Calculated results with some random noise added

With approximate HSE06, we obtain for a Si_In substitution paired with substitutional Zn on the In sublattice in bixbyite In2O3 a ε(+1/0) above the valence band maximum of 0.66 eV.

With approximate HSE06, we obtain for C on O's site next to Ge on Si's site in alpha-quartz SiO2 [P3221] (remark: C_O–Ge_Si can rearrange into a lower defect) a 0/-1 level relative to the VBM of 4.83 eV.